Learned estimates of DFT results for possibly hypothetical materials (not first-principles results):

At the ML-r²SCAN level, C<sub>20</sub>H<sub>26</sub>N<sub>4</sub> in P-1, triclinic (remark: without LO-TO splitting) shows a highest zone-center phonon frequency of 3203 cm⁻¹. At the ML-r²SCAN level, Y<sub>3</sub>SnGaSe<sub>7</sub> in P6<sub>3</sub>, hexagonal (remark: without LO-TO splitting) shows a highest zone-center phonon frequency of 261 cm⁻¹. According to ML-r2SCAN+rVV10, SrLaAgSe<sub>3</sub> in Cmcm, orthorhombic (remark: without LO-TO splitting) has a highest zone-center phonon frequency of 178 cm⁻¹. According to ML-r²SCAN, ZnPdBi in F-43m (remark: without LO-TO splitting) has a highest zone-center phonon frequency of 150 cm⁻¹. According to ML-r²SCAN, CaPtGa<sub>2</sub> in Cmcm, orthorhombic (remark: without LO-TO splitting) has a highest zone-center phonon frequency of 219 cm⁻¹. According to ML-r²SCAN, Lu<sub>8</sub>Sc<sub>8</sub>O<sub>23</sub> in P-4m2, tetragonal (remark: without LO-TO splitting) has a highest zone-center phonon frequency of 682 cm⁻¹. According to ML-GGA-PBEsol, Li2Sc2CO2 in R-3m (remark: without LO-TO splitting) has a highest zone-center phonon frequency of 683 cm⁻¹. According to ML-r²SCAN, Ti<sub>3</sub>Zn<sub>5</sub> in Pbam, orthorhombic (remark: without LO-TO splitting) has a highest zone-center phonon frequency of 274 cm⁻¹.